At the ML-r²SCAN+rVV10 and r²SCAN level, Tl2SiAs2S6 (space group P-3) shows an electron polaron binding energy of 34 meV.
At the ML-r2SCAN level, orthorhombic SrZn(SeN2)2 (space group Pbca, #61) shows an electron polaron binding energy of 113 meV.
According to ML-r²SCAN+rVV10 and r²SCAN, triclinic TlAg2ICl6 (space group P1, #1) has an electron polaron binding energy of 45 meV.
According to ML-r²SCAN+rVV10 and r²SCAN, Sr2HfSe2S2 (space group I4/mmm) has an electron polaron binding energy of 47 meV.
At the ML-r2SCAN level, rhombohedral CdAl4As4Se (space group R3m, #160) shows an electron polaron binding energy of 14 meV.
At the ML-r2SCAN level, orthorhombic LiMoN2H (space group Pbcm, #57) shows an electron polaron binding energy of 57 meV.
At the ML-r2SCAN level, HfV2O7 (space group Pa-3) shows an electron polaron binding energy of 217 meV.
At the ML-r²SCAN+rVV10 and r²SCAN level, monoclinic LaMnInSe3 (space group P2_1/m, #11) shows an electron polaron binding energy of 44 meV.
According to ML-r2SCAN, monoclinic LaAu(AlO3)2 (space group C2/c, #15) has an electron polaron binding energy of 253 meV.
At the ML-r2SCAN level, La5Y3O12 (space group I212121) shows an electron polaron binding energy of 151 meV.
At the ML-r2SCAN level, Gd6UO12 (space group R-3) shows an electron polaron binding energy of 308 meV.
At the ML-r2SCAN level, monoclinic Ba2Mg9TiO13 (space group C2, #5) shows an electron polaron binding energy of 378 meV.